Machine-learned estimates follow: all values approximate what the named method would give, and none is a calculation or measurement. Some random noise has been added.

For an interface holding Si at a dose of 5.4e14 cm^-2 between Y(0001) and Mo-ended Mo2B(001) (remark: this method has passed no lab check, and failed one on pairs that react), the ML-predicted r²SCAN+rVV10 relaxed separation energy per unit area is about 3.9 J/m^2.
Applied to CaTiO3(001) covered first with 2.4e14 O atoms per square centimetre and then with Ga(010) (remark: not checked against measurements), ML-predicted r²SCAN gives the separation energy per unit area (after relaxation, impurity kept on the side that minimizes the energy) as 0.9 J/m^2.
Note on Rh(111) deposited over a sheet density of 1.0e15 Si atoms per cm² on LiGaO2(010) (remark: not checked against measurements): relaxed film-substrate work of separation with ML-predicted r²SCAN is 0.9 J/m^2.
The relaxed work of separation for Ti(0001) on Sr-ended SrHfO3(010) with 1/3 ML of C between them (remark: not checked against measurements), according to ML-predicted r²SCAN, is 1.3 J/m^2.
Method: ML-predicted r²SCAN+rVV10; property: impurity-modified work of separation; structure: the Pd(001)/TiN(001) interface with 11.2 atoms/nm² of Ti (remark: this method has passed no lab check, and failed one on pairs that react); value: 4.0 J/m^2.
The ML-predicted r²SCAN+rVV10 result for the work of separation after relaxation of the CoAl(110)/V-ended VB2(0001) interface with 2.4 atoms of C per square nanometre (remark: this method has passed no lab check, and failed one on pairs that react) is about 4.8 J/m^2.
Question: For corundum-structured In2O3(0001) covered first with F at a dose of 5.7e14 cm^-2 and then with Pt(001) (remark: not checked against measurements), what is the relaxed separation work in ML-predicted r²SCAN? Answer: about 0.6 J/m^2.
ML-predicted r²SCAN puts the relaxed interfacial work of separation for the TiN(001)/quartz-structured SiO2(0001) junction incorporating 11.7 atoms of Cl per square nanometre (remark: not checked against measurements) at 0.1 J/m^2.
For a layer of NiAl(110) on a substrate of WSi-ended W5Si3(110) with 9.0e14 Cr atoms per square centimetre sandwiched between them (remark: not checked against measurements), we find the ML-predicted r²SCAN work of separation (relaxed, with the impurity staying on whichever surface gives the lower energy) to be about 2.7 J/m^2.
Here the impurity-modified work of separation for a layer of CuZn(110) on a substrate of La2O3(0001) with an amount of Si equivalent to 0.38 ML sandwiched between them (remark: this method failed a lab check: a work of adhesion's change between two substrates) is given by ML-predicted r²SCAN+rVV10 as 1.1 J/m^2.
In the ML-predicted r²SCAN+rVV10 description of a film of Ta(110) on tetragonal zirconia-structured HfO2(101) with Cl at an areal density of 13.4 nm^-2 at the interface (remark: this method failed a lab check: a work of adhesion's change between two substrates), the interfacial work of separation (both surfaces relaxed, impurity retained by the one that binds it more strongly) is about 0.5 J/m^2.
The predicted relaxed separation work (lower of the values for leaving the impurity on the film or on the substrate) for Bi(0001)/ThO2(111) with Ti at 1.14 monolayer coverage between film and substrate (remark: not checked against measurements), using ML-predicted r²SCAN, is 0.72 J/m^2.
With exchange and correlation described by ML-predicted r²SCAN+rVV10, the relaxed film-substrate work of separation for Sc2O3(110) coated with Ta(110), with S at a coverage of 0.56 ML at the boundary (remark: this method failed a lab check: a work of adhesion's change between two substrates) is about 0.7 J/m^2.
For the relaxed adhesion energy (work per area to split the interface, minimized over which surface keeps the impurity) for the Au(111)/RuO2(101) interface after the addition of 7.2 atoms of H per square nanometre (remark: not checked against measurements), the ML-predicted r²SCAN value is about 0.3 J/m^2.
The value we adopt for the ML-predicted r²SCAN+rVV10 relaxed film-substrate work of separation of Ag(001) in contact with HfC(001) across an interface containing 2.8 atoms/nm² of B (remark: this method has passed no lab check, and failed one on pairs that react) is 2.1 J/m^2.
